Within ML-DFT (r2SCAN), a (101̄0) slab of GaFe₂C in P6₃/mmc is found to have a directionally averaged tensile surface stress of 1.71 N/m.

Within ML-r2SCAN+rVV10, a (130) slab of NiCa₂As₂ in Cmc2₁ is found to have a directionally averaged tensile surface stress of 0.79 N/m.

A (201) slab of Mo₂VGe₂ in P4/mbm was studied in ML-DFT (r2SCAN), where its directionally averaged tensile surface stress equals 2.80 N/m.

Within ML-DFT (r2SCAN), a (100) slab of WPu in Pnma is found to have a directionally averaged tensile surface stress of 1.31 N/m.